Surrogate-model predictions

ML-predicted r2SCAN+rVV10 gives the interface between CoAl(110) and Sr-terminated SrSnO₃(010) (orthorhombic perovskite type) (remark: this method failed a lab check: a work of adhesion's change between two substrates) an ideal work of separation of 1 J/m².
ML-predicted r2SCAN+rVV10 predicts that a cubic LaSb(100)/face-centered cubic Au(100) junction has an ideal work of separation of 1.8 J/m².
ML-predicted r2SCAN+rVV10 gives a cubic TmAu(110)/cubic YZn(111) junction an ideal work of separation of 2.2 J/m².
ML-predicted r2SCAN+rVV10 gives a TiSi₂(001) [Fddd]/rhombohedral CrBr₃(0001) junction (remark: this method failed a lab check: work of separation) an ideal work of separation of 0.4 J/m².
ML-predicted r2SCAN+rVV10 predicts that an orthorhombic Cu₂GeTe₃(121)/cubic PbS(110) junction (remark: this method failed a lab check: work of separation) has an ideal work of separation of 0.4 J/m².
ML-predicted r2SCAN+rVV10 gives P63/mmc Os(10-10) on Pnma ThSe2(001) (remark: this method failed a lab check: work of separation) an ideal work of separation of 2.4 J/m².
ML-predicted r2SCAN+rVV10 predicts that the interface between K(110) and YAlO₃(001) (orthorhombic perovskite type) (remark: this method failed a lab check: a work of adhesion's change between two substrates) has an ideal work of separation of 0.6 J/m².
ML-predicted r2SCAN+rVV10 gives P63/mmc TiSe(10-10) on P42/mnm RuO2(100) an ideal work of separation of 3 J/m².
ML-predicted r2SCAN+rVV10 gives a tetragonal MnAl(001)/tetragonal Hf₂Si(001) junction an ideal work of separation of 4.1 J/m².
ML-predicted r2SCAN+rVV10 gives P63/mmc ZrNi3(0001) on P-3m1 Ge2As2Te5(0001) (remark: this method failed a lab check: work of separation) an ideal work of separation of 1.9 J/m².
ML-predicted r2SCAN+rVV10 gives P4/mbm Hf3Ge2(110) on P4/nmm ZrS(001) an ideal work of separation of 1.7 J/m².
ML-predicted r2SCAN+rVV10 predicts that a B1 TbTe(100)/hexagonal LiPd(101̄0) junction has an ideal work of separation of 1.9 J/m².
ML-predicted r2SCAN+rVV10 gives a trigonal La₂O₂Se(0001)/rhombohedral CsICl₂(112̄0) junction an ideal work of separation of 0.3 J/m².
ML-predicted r2SCAN+rVV10 predicts that a hexagonal Dy(0001)/tetragonal Nb₅Te₄(110) junction has an ideal work of separation of 1.9 J/m².
ML-predicted r2SCAN+rVV10 predicts that a Nowotny–Juza LiZnP(110)/cubic Ge(110) junction has an ideal work of separation of 1.8 J/m².
ML-predicted r2SCAN+rVV10 predicts that a MAX-phase V₂GaC(0001)/ζ-Fe2N-type V₂C(110) junction has an ideal work of separation of 4.9 J/m².
ML-predicted r2SCAN+rVV10 predicts that a face-centered cubic Rh(111)/tetragonal Co₂B(110) junction has an ideal work of separation of 4.8 J/m².
ML-predicted r2SCAN+rVV10 gives the interface between CoAl(110) and B-terminated AlB₂(0001) (aluminium diboride type) (remark: this method has passed no lab check, and failed one on pairs that react) an ideal work of separation of 3.5 J/m².
ML-predicted r2SCAN+rVV10 predicts that the interface between Bi(0001) and CaMoO₄(112) (scheelite type) (remark: this method failed a lab check: a work of adhesion's change between two substrates) has an ideal work of separation of 0.3 J/m².
ML-predicted r2SCAN+rVV10 gives a tetragonal Zr₃Te(100)/B3 BeTe(100) junction (remark: this method failed a lab check: work of separation) an ideal work of separation of 2 J/m².
ML-predicted r2SCAN+rVV10 gives I-43m Pd16S7(110) on P-4m2 InGaSb2(112) [zincblende (110)] (remark: this method failed a lab check: work of separation) an ideal work of separation of 1.9 J/m².
ML-predicted r2SCAN+rVV10 predicts that a tetragonal TiH₂(101)/hexagonal Pm(0001) junction has an ideal work of separation of 2 J/m².
ML-predicted r2SCAN+rVV10 gives a hexagonal Hf₅Si₃(0001)/B3 BeTe(111)A junction (remark: this method failed a lab check: work of separation) an ideal work of separation of 2.7 J/m².
ML-predicted r2SCAN+rVV10 predicts that the interface between CuAu(101) and Y₂O₃(110) (bixbyite type) (remark: this method failed a lab check: a work of adhesion's change between two substrates) has an ideal work of separation of 1 J/m².
ML-predicted r2SCAN+rVV10 gives Pm-3m Ti3AlC(100) on I-4 Zr3Te(100) an ideal work of separation of 3.2 J/m².
ML-predicted r2SCAN+rVV10 gives R3m CsGeI3(11-20) on P-4m2 InGaAs2(001) [zincblende (100)] an ideal work of separation of 0.3 J/m².
ML-predicted r2SCAN+rVV10 gives an α-GaGeTe(0001)/hexagonal CdS(0001)B junction an ideal work of separation of 0.4 J/m².
ML-predicted r2SCAN+rVV10 predicts that I4/mcm Pt3Ge(101) on C2/m Pt3Si(11-1) has an ideal work of separation of 3.5 J/m².
ML-predicted r2SCAN+rVV10 predicts that a monoclinic Cu₆Sn₅(100)/face-centered cubic Pb(110) junction has an ideal work of separation of 1.3 J/m².
ML-predicted r2SCAN+rVV10 gives the interface between Y(0001) and GeO₂(100) (rutile structure) (remark: this method failed a lab check: a work of adhesion's change between two substrates) an ideal work of separation of 4.5 J/m².
ML-predicted r2SCAN+rVV10 predicts that an orthorhombic CaSnO₃(001)/α-Ge₃N₄(101̄0) junction has an ideal work of separation of 2.1 J/m².
ML-predicted r2SCAN+rVV10 predicts that C2/m CoGe(001) on Pnnm PtGe2(010) has an ideal work of separation of 2.9 J/m².